Estimates, from a fitted model

# ML-estimated θ_D [kelvins]; ML-estimated compression modulus [GPa]; ML-estimated volume per atom [Å³]; ML-estimated formation enthalpy [eV per atom]; ML-estimated coefficient of linear thermal expansion [10⁻⁶ K⁻¹]
Ca0.1Sr0.9Pd3P (I4_1md), 226 110 17.9 -0.84 14.3
Al8Co17Cr17Cu8Fe17Pd33, 359 160 13.3 -0.20 13.3
Te2Hg, 143 30 31 -0.11 20.3
Lu0.95Yb0.05Ru3Si2, 398 210 15.0 -0.73 8.5
Sc3Ga4Al2, 389 90 18.1 -0.62 14.7
GeSb, 218 41 26 -0.02 17.1
Gd3InFe3Sb6O18, 323 90 14.5 -2.08 10.0
CoGa5, 317 100 15.8 -0.20 16.9